According to ML-r²SCAN+rVV10, amorphous SiO2–GeO2–ZrO2 (48 mol% SiO2, 31 mol% GeO2, 21 mol% ZrO2) (remark: a learned potential made the glass) has a ρ of 3.2 g/cm³.

At the ML-r²SCAN+rVV10 level, amorphous Te86Ti14 oxide (remark: a learned potential made the glass) shows a ρ of 5.4 g/cm³.

According to ML-r²SCAN+rVV10, amorphous W41Zr35Sc24 oxynitride with 19% N (remark: a learned potential made the glass) has a ρ of 6.0 g/cm³.

According to ML-r²SCAN+rVV10, amorphous Al53Sb23Hf20La4 oxynitride with 13% N (remark: a learned potential made the glass) has a ρ of 5.6 g/cm³.

According to ML-r²SCAN+rVV10, amorphous HfO2–Ta2O5–BaO (54.7 mol% HfO2, 24.2 mol% Ta2O5, 21.1 mol% BaO) (remark: a learned potential made the glass) has a ρ of 8.0 g/cm³.

At the ML-r²SCAN+rVV10 level, amorphous MgO–Al2O3 (68.4 mol% MgO, 31.6 mol% Al2O3) (remark: a learned potential made the glass) shows a ρ of 3.0 g/cm³.

At the ML-r²SCAN+rVV10 level, amorphous Sb25Si14Se61 (remark: a learned potential made the glass) shows a ρ of 4.4 g/cm³.

According to ML-r²SCAN+rVV10, amorphous P2O5–Y2O3–HfO2–ZrO2 (42.4 mol% P2O5, 17.6 mol% Y2O3, 32 mol% HfO2, 8 mol% ZrO2) (remark: a learned potential made the glass) has a ρ of 4.4 g/cm³.

According to ML-r²SCAN+rVV10, amorphous In2O3–SnO2–WO3 (42.9 mol% In2O3, 32.9 mol% SnO2, 24.3 mol% WO3) (remark: a learned potential made the glass) has a ρ of 6.9 g/cm³.

According to ML-r²SCAN+rVV10, amorphous Bi2O3–TiO2 (56.2 mol% Bi2O3, 43.8 mol% TiO2) (remark: a learned potential made the glass) has a ρ of 7.6 g/cm³.

According to ML-r²SCAN+rVV10, amorphous Sc2O3–Y2O3 (64 mol% Sc2O3, 36 mol% Y2O3) (remark: a learned potential made the glass) has a ρ of 4.4 g/cm³.

According to ML-DFT (r2SCAN), amorphous Fe71Co11B18 (at.%) (remark: a learned potential made the glass) has a ρ of 7.5 g/cm³.